Surrogate-model predictions

Calculations on an antimony atom occupying an aluminum lattice site next to a hafnium atom occupying an aluminum lattice site in 2H-AlN with surrogate HSE (remark: shallow levels aren't counted) yield a (+/3+) defect level above the top of the valence band of 2.85 eV.
Calculations on a sulfur atom occupying an oxygen lattice site next to an iron atom occupying an aluminum lattice site in alpha-Al2O3 (R-3c, #167) with estimated HSE (remark: shallow levels aren't counted) yield a (0/+) defect level above the top of the valence band of 2.02 eV.
With ML-HSE, we obtain for Ag on Si's site next to N on Si's site in diamond cubic Si (Fd-3m) (remark: shallow levels aren't counted) a (-/0) defect level above the top of the valence band of 0.68 eV.
With ML-HSE, we obtain for In on Ga's site next to O on P's site in zinc-blende GaP (F-43m) (remark: shallow levels aren't counted) a (-/+) defect level above the top of the valence band of 1.3 eV.
Calculations on a scandium atom occupying a silicon lattice site next to a nitrogen atom occupying an oxygen lattice site in α-quartz SiO2 (P3_221, #154) with ML-predicted HSE (remark: shallow levels aren't counted) yield a (2-/-) defect level above the top of the valence band of 5.22 eV.
With ML-HSE, we obtain for interstitial carbon next to an arsenic atom occupying a hafnium lattice site in monoclinic HfO2 (remark: shallow levels aren't counted) a (0/+) defect level above the top of the valence band of 3.2 eV.
With ML-HSE, we obtain for an yttrium atom occupying a gallium lattice site next to a lithium atom occupying a gallium lattice site in monoclinic Ga2O3 (remark: shallow levels aren't counted) a (-/0) defect level above the top of the valence band of 1.58 eV.
With surrogate HSE, we obtain for interstitial chromium next to interstitial cobalt in hexagonal La2O3 (P-3m1, #164) (remark: shallow levels aren't counted) a (+/2+) defect level above the top of the valence band of 3.47 eV.